Output of a DFT surrogate for known or invented materials.

TaCo2Cu (space group P4/mmm), (1 1 3) face | an ML model of the study of adsorption in HSE06+D4 (starting from r2SCAN+rVV10's structures) | adsorption energy ΔE_O calculated with HSE06+D4: -1.70 eV
amorphous Ti24.8Ba9.5Zr2.2O63.5 | ML-r2SCAN (remark: a learned potential made the glass) | static k value: 21.8
K2CuV2O7 (space group P-42_1m) | ML-r2SCAN and r2SCAN+rVV10 | static relative permittivity: 7.5
amorphous DyN0.27O1.09/ML WS2 | ML-r2SCAN with hybrid band edges (remark: a learned potential made the glass; this method failed a lab check; 4f levels left out) | conduction band offset (Dy1O1.09N0.27 relative to WS2): 2.52 eV
Ge/AlAs0.8125Sb0.1875 on Al0.875Ga0.125As(110) | ML-HSE06 + SOC (remark: this method failed a lab check) | valence band offset (Ge relative to AlAs0.8125Sb0.1875): 0.86 eV
K2SnGe (space group P-42c), temperature: 300 | ML-r2SCAN | direction-averaged phonon thermal conductivity of the isotopically pure crystal at 300 K from the Boltzmann transport equation with r2SCAN: 0.37 W/m-K
Zr3ZnN (space group Pnma), (1 2 0) face | ML-r2SCAN+rVV10 | E_vac − E_F: 3.54 eV
cubic NaF(100)/tetragonal CsAuCl3(112) | ML-r2SCAN+rVV10 with HSE06 band edges | valence band offset (NaF relative to CsAuCl3): -2.10 eV
bismuth (space group C2/m), dilute La impurity | ML-r2SCAN+rVV10 | enthalpy of solution from the pure element: -1.79 eV
crystalline Hf3Al on amorphous HfSiO4 with 7 O/nm² between them | ML-r2SCAN (remark: a learned potential made the glass) | ideal work of separation with unrelaxed surfaces: 2.07 J/m2
TiNbB16Mo6 (space group P3m1) | ML-r2SCAN | G: 231 GPa
magnesium germanium nitride (space group P-42c) | ML-evGW0 | predicted bandgap energy: 4.41 eV
Sr13Bi6O4 (space group Cm) | ML-HSE06 | predicted bandgap energy: 1.18 eV
NbZn3 on diamond(001) | ML-r2SCAN | interfacial energy γ: 4.17 J/m2
cubic VN(100)/orthorhombic Sb2S3(100) interface | ML-r2SCAN+rVV10 with HSE06 band edges (remark: this method failed a lab check) | Schottky barrier height for electrons: 0.07 eV
Pt3Sn(111)/ZrN(001) | ML-r2SCAN+rVV10 (remark: this method failed a lab check) | W_sep: 3.03 J/m2